Rough figures, taken from calculations and perturbed at random

[approximate HSE06 hybrid DFT] 4H-carborundum [P63mc], Be dopant on a Si site neighboring a Sc dopant on a Si site (remark: Be_Si–Sc_Si can rearrange into a lower defect): pair binding energy for Be_{Si}′ + Sc_{Si}′ -> (Be_{Si}-Sc_{Si})′′ (positive = bound) = 0.72 eV
[approximate HSE06 hybrid DFT] A-type lanthanum sesquioxide, Ge dopant on a La site neighboring interstitial O: pair binding energy for neutral defects (positive = bound) = 2.11 eV